ML estimates (not calculations)

ML-r²SCAN+U predicts that Cs3CoFe3O8 [P1] has a bulk modulus of 42.3 GPa.
ML-r²SCAN+rVV10 predicts that Ru2InSb5 [Pmn21] has a bulk modulus of 105 GPa.